# Estimates from a network trained on simulations

[ML-r2SCAN meta-GGA] (113) Zr6Sc10Si9C2 surface (space group Pmmn, orthorhombic): surface energy = 1.72 J/m2